Properties predicted by machine learning for possibly hypothetical materials (not simulated directly)

When Hf₆₄Ta₂₇B₉ glass is calculated with ML-r²SCAN (remark: a learned potential made the glass), the energy of formation from the elements is 0.07 eV/atom.

We ran ML-r²SCAN+rVV10 on a cubic Nb₃Pt(110)/M'-type GdTaO₄(010) stack (remark: this method failed a lab check) and found that its work of separation W_sep is 1.88 J m-2.

We ran ML-r²SCAN on the BeTe(001)–Mo interface and found that its areal energy density of the interface is 1.76 J m-2.

We ran ML-r²SCAN on a neutral Pt vacancy in Co24OsPt23 [Cm] (Pt-rich) and found that its defect formation energy is 1.16 eV.